Values estimated by a neural network for known or invented materials:

[an ML model of a dielectric-dependent hybrid with spin–orbit coupling] KTa0.25Sb0.75O3/LaGa0.5Sc0.5O3 interface (substrate: PrScO3(001)) (remark: this method failed a lab check): conduction-band offset (LaGa0.5Sc0.5O3 minus KTa0.25Sb0.75O3) = 3.95 eV
[an ML model of a dielectric-dependent hybrid with spin–orbit coupling] β-Al1.5In0.5O3/β-Ga2O3 interface (substrate: β-Al1.5Ga0.5O3(010)) (remark: this method failed a lab check): conduction-band offset (β-Ga2O3 minus β-Al1.5In0.5O3) = -0.77 eV
[an ML model of a dielectric-dependent hybrid with spin–orbit coupling] SrHfO3/BaSnO3 interface (substrate: BiAl0.25Sc0.75O3(001)) (remark: this method failed a lab check): conduction-band offset (BaSnO3 minus SrHfO3) = -2.98 eV
[an ML model of a dielectric-dependent hybrid with spin–orbit coupling] PbZrO3/Sr0.5Pb0.5TiO3 interface (substrate: CaZr0.75Ti0.25O3(001)) (remark: this method failed a lab check): conduction-band offset (Sr0.5Pb0.5TiO3 minus PbZrO3) = -0.51 eV
[an ML model of a dielectric-dependent hybrid with spin–orbit coupling] PbSnO3/KNbO3 interface (substrate: LaGa0.25In0.75O3(001)) (remark: this method failed a lab check): conduction-band offset (KNbO3 minus PbSnO3) = -0.56 eV
[an ML model of a dielectric-dependent hybrid with spin–orbit coupling] K0.5Na0.5Ta0.75Nb0.25O3/BiInO3 interface (substrate: NaNbO3(001)) (remark: this method failed a lab check): conduction-band offset (BiInO3 minus K0.5Na0.5Ta0.75Nb0.25O3) = 0.88 eV
[an ML model of a dielectric-dependent hybrid with spin–orbit coupling] BiYO3/BaZr0.75Hf0.25O3 interface (substrate: BaHf0.5Sn0.5O3(001)) (remark: this method failed a lab check): conduction-band offset (BaZr0.75Hf0.25O3 minus BiYO3) = 0.48 eV
[an ML model of a dielectric-dependent hybrid with spin–orbit coupling] KTaO3/BaSnO3 interface (substrate: NaNbO3(001)) (remark: this method failed a lab check): conduction-band offset (BaSnO3 minus KTaO3) = -0.24 eV
[an ML model of a dielectric-dependent hybrid with spin–orbit coupling] AgNbO3/La0.5Bi0.5Al0.5Ga0.5O3 interface (substrate: LaAl0.5Ga0.5O3(001)) (remark: this method failed a lab check): conduction-band offset (La0.5Bi0.5Al0.5Ga0.5O3 minus AgNbO3) = 1.53 eV
[an ML model of a dielectric-dependent hybrid with spin–orbit coupling] β-Al1.25In0.25Ga0.5O3/β-Al0.25Ga1.75O3 interface (substrate: β-In0.25Ga1.75O3(010)) (remark: this method failed a lab check): conduction-band offset (β-Al0.25Ga1.75O3 minus β-Al1.25In0.25Ga0.5O3) = -0.52 eV
[an ML model of a dielectric-dependent hybrid with spin–orbit coupling] β-Al0.5In0.5GaO3/β-Al1.25Ga0.75O3 interface (substrate: β-Al0.5In0.25Ga1.25O3(010)) (remark: this method failed a lab check): conduction-band offset (β-Al1.25Ga0.75O3 minus β-Al0.5In0.5GaO3) = 1.35 eV
[an ML model of a dielectric-dependent hybrid with spin–orbit coupling] KTaO3/AgNbO3 interface (substrate: KNbO3(001)) (remark: this method failed a lab check): conduction-band offset (AgNbO3 minus KTaO3) = -0.63 eV
[an ML model of a dielectric-dependent hybrid with spin–orbit coupling] β-AlGaO3/β-Al0.75In0.5Ga0.75O3 interface (substrate: β-AlGaO3(−201)) (remark: this method failed a lab check): conduction-band offset (β-Al0.75In0.5Ga0.75O3 minus β-AlGaO3) = -0.80 eV
[an ML model of a dielectric-dependent hybrid with spin–orbit coupling] SrHfO3/Ba0.5Pb0.5TiO3 on BiSc0.25Lu0.75O3(001) (remark: this method failed a lab check): conduction-band offset (Ba0.5Pb0.5TiO3 minus SrHfO3) = -2.62 eV
[an ML model of a dielectric-dependent hybrid with spin–orbit coupling] β-AlGaO3/β-Al0.75In0.25GaO3 interface (substrate: β-Al1.5In0.5O3(−201)) (remark: this method failed a lab check): conduction-band offset (β-Al0.75In0.25GaO3 minus β-AlGaO3) = -0.27 eV
[an ML model of a dielectric-dependent hybrid with spin–orbit coupling] PbHfO3/BaTiO3 on PrScO3(001) (remark: this method failed a lab check): conduction-band offset (BaTiO3 minus PbHfO3) = -0.69 eV